Ca2CrHfO6 [#14] / ML-r2SCAN+U / electron band mass 3.1 m_0
TlCuAsO4 [#148] / ML-r2SCAN+U / electron band mass 11.5 m_0
PtIrBr7 [#14] / ML-r2SCAN+rVV10 / electron band mass 2.41 m_0
KBaGd2ONI4 [#12] / ML-r2SCAN+rVV10 / electron band mass 1.87 m_0
KLaS2 [R-3m] / ML-r2SCAN+rVV10 / electron band mass 0.68 m_0
Cs2HgAlBr5 [#107] / ML-r2SCAN+rVV10 / electron band mass 0.81 m_0
Na2Bi2Ti3O10 [#1] / ML-r2SCAN+rVV10 / electron band mass 1.46 m_0
Ca2CdAsP [#36] / ML-r2SCAN+rVV10 / electron band mass 0.33 m_0
Li14V4Cd9O26 [#12] / ML-r²SCAN / electron band mass 2.58 m_0
CaSn3S4 [#166] / ML-r²SCAN / electron band mass 0.248 m_0
K2TaAgS4 [Fddd] / ML-r2SCAN+rVV10 / electron band mass 2.45 m_0
MgHg3W4S9 [#160] / ML-r²SCAN / electron band mass 0.48 m_0
Bi14Te5O36 [#5] / ML-r²SCAN / electron band mass 0.74 m_0
Mn4Sn4TeSe6S [#6] / ML-r2SCAN+rVV10 / electron band mass 0.57 m_0
GaSi4Ge [P-1], carriers: electrons / ML-HSE06 with spin-orbit coupling where it matters, over all directions / electron band mass 0.31 m_0
Ca2InGeP [#11] / ML-r2SCAN+rVV10 / electron band mass 0.34 m_0